Estimates for ideal, clean interfaces

* TiTc(110)/Nb3Te4(10-10): ML-estimated r2SCAN+rVV10 W_sep 2.1 J/m^2
* Sb(0001)/Nb4AlC3(0001): ML-estimated r2SCAN+rVV10 W_sep 1.9 J/m^2
* TaNi3(100)/Cu3Ge(100): ML-estimated r2SCAN+rVV10 W_sep 4 J/m^2
* Sn(110)/TaMoN(001): ML-estimated r2SCAN+rVV10 W_sep 1.4 J/m^2
* Y2C(10-14)/ZnAs(010): ML-estimated r2SCAN+rVV10 (remark: this method failed a lab check: work of separation) W_sep 2 J/m^2
* Fm-3m Co2FeAl(100) on R-3m Ba3Nb2O8(01-12): ML-estimated r2SCAN+rVV10 (remark: this method failed a lab check: work of separation) W_sep 0.9 J/m^2
* Ag3Sn(100)/Tm(0001): ML-estimated r2SCAN+rVV10 W_sep 2.7 J/m^2
* MnGa(001)/BaB2Se6(001): ML-estimated r2SCAN+rVV10 (remark: this method failed a lab check: work of separation) W_sep 1.9 J/m^2